Estimates for ideal, clean interfaces

estimated r2SCAN+rVV10 gives Fd-3m C(110) on Fm-3m PbF2(111) a work of separation per unit area of 0.73 J m⁻².

estimated r2SCAN+rVV10 predicts that cubic LaZn (110) grown on hexagonal Tm (10-10) has a work of separation per unit area of 2.08 J m⁻².

estimated r2SCAN+rVV10 gives orthorhombic Y3Ge5 (011) grown on L12 ThRh3 (100) a work of separation per unit area of 4.58 J m⁻².

estimated r2SCAN+rVV10 predicts that Pt (111) on top of MoO2 (−101) (remark: this method has passed no lab check, and failed one on pairs that react) has an interface separation energy of 1.12 J m⁻².

estimated r2SCAN+rVV10 predicts that cubic NbC (100) grown on cubic Rb2SnCl6 (100) (remark: this method failed a lab check: work of separation) has a work of separation per unit area of 0.31 J m⁻².

estimated r2SCAN+rVV10 gives hexagonal LaZn5 (10-10) grown on fcc Pd (100) a work of separation per unit area of 4.12 J m⁻².

estimated r2SCAN+rVV10 gives orthorhombic PdGe (111) grown on tetragonal BaAu2O4 (110) (remark: this method failed a lab check: work of separation) a work of separation per unit area of 1.96 J m⁻².

estimated r2SCAN+rVV10 predicts that β-WP2 (010) grown on cubic LaNi2 (100) has a work of separation per unit area of 3.21 J m⁻².

estimated r2SCAN+rVV10 predicts that cubic Nb3Ge (100) grown on hexagonal LaCu2 (0001) has a work of separation per unit area of 3.61 J m⁻².

estimated r2SCAN+rVV10 predicts that hexagonal ScB2 (0001) grown on tetragonal BaTiO3 (100) (remark: this method failed a lab check: work of separation) has a work of separation per unit area of 2.91 J m⁻².

estimated r2SCAN+rVV10 predicts that cubic ScB12 (111) grown on tetragonal MoSi2 (110) has a work of separation per unit area of 4.23 J m⁻².

estimated r2SCAN+rVV10 gives Pm-3n V3Si(100) on Cmcm TiSi2(010) a work of separation per unit area of 3.84 J m⁻².